Estimated by a model fitted to DFT

{"formula": "monoclinic HfO2", "case": "Se_O-Ti_Hf complex", "xc": "ML-predicted HSE06", "binding energy (positive if they attract) (Se_O(0) + Ti_Hf(0) → Se_O–Ti_Hf(0)) [eV]": 0.75}
{"formula": "4H-SiC", "sg": "P63mc", "case": "first-neighbour pair formed by one Ga atom in place of a host Si atom and interstitial N", "xc": "ML-HSE06", "remark": "shallow levels aren't counted", "+2/+1 thermodynamic level (from VBM) [eV]": 0.11}
{"formula": "sapphire (Al2O3)", "case": "B atom occupying an Al site paired with a Zr_Al substitution", "xc": "surrogate HSE06", "binding energy with the Fermi level at the conduction band's bottom [eV]": 1.67}
{"formula": "diamond cubic Si", "case": "H interstitial beside Mo at a Si site", "xc": "ML-estimated HSE06", "remark": "shallow levels aren't counted", "(+1/0) level measured from the valence band maximum [eV]": 0.75}